{"formula": "MgSc6NbO7", "sg": "P4/mmm", "xc": "ML-DFT-r2SCAN", "estimated E_g [eV]": 0.00}
{"formula": "calcium sulfate", "sg": "Cmcm", "case": "Br_i center, under the most favorable growth conditions for the defect", "xc": "ML-r2SCAN with HSE06 band edges", "remark": "further charges may be stable", "defect formation enthalpy with the Fermi energy at midgap [eV]": 3.82}